# Machine-learning estimates for materials that may not exist (not calculations)

Calculations on Sc$_{2}$Fe$_{17}$N$_{3}$ (R$\bar{3}$m) with ML-r²SCAN yield a shear modulus of 89 GPa.

With ML-HSE06, we obtain for Tl4BaSe7 (P4/mbm) an electronic permittivity of 9.3.

With ML-r²SCAN, we obtain for VMo$_{2}$Rh$_{3}$ (Cmmm) a predicted band gap of 0.00 eV.

With ML-r²SCAN+rVV10 with HSE06 band edges, we obtain for LiCoO2(10-14) grown on YVO4(100) a valence offset (film less substrate) of 1.79 eV.